Estimates, from a fitted model

For each compound: ML-estimated volume per atom [Å³]; ML-estimated formation enthalpy [eV/atom]; ML-estimated polycrystalline Young's modulus [GPa]; ML-estimated Debye temperature Θ_D [K]
K₃Fe₃As₄H₂O₁₇ 13.28 -1.66 77 390
CsP2Pt3 21.9 -0.57 67 170
SnAs2H14C4O6 10.51 -0.61 18.2 260
BaB4 12.52 -0.39 263 680
DyAl₃(GaO₃)₄ 9.99 -2.92 256 630
KCu(SO₄)F 13.44 -1.79 56 350
rubidium calcium aluminum phosphide Rb₃Ca₉AlP₈ 27.6 -1.11 49.2 290
SrTa5O8 12.49 -2.71 269 430
Ca-Fe compound Ca₃Fe 33.4 0.05 27.7 230
titanium molybdenum carbide Ti₅Mo₂C₇ 10.26 -0.78 490 880
potassium sodium lead oxide KNa₃PbO₄ 16.54 -1.50 54 290
K₂SbCl₄O₂ 24.6 -1.60 18.1 180
RbH₃Te₂O₆ 14.40 -1.22 32.9 220
C₅H₃Te₀.₈₅Se₀.₁₅ 13.12 0.20 13.1 200
Pnma Tb0.0784Gd0.9016MgO3 11.71 -3.30 202 500
Sc(RuGe)6 14.89 -0.44 250 400
BiOSi₂ 20.8 -0.70 59 220
P21/c MnNaO4 14.13 -1.36 29.1 290
Ba₂Ti₂Mn₂Ta₄Se 21.9 -0.27 87 210
MnSi₇H₇Cl₂O₄ 16.21 -0.94 32.7 310
Rb₄Cr₃P₃S₁₂ 25.6 -0.93 30.2 210
Sc-Ni compound ScNi₃ 12.80 -0.43 182 410
VH₆NO₈ 9.79 -1.08 25.5 330
RbP4IO6 18.75 -1.85 34.6 250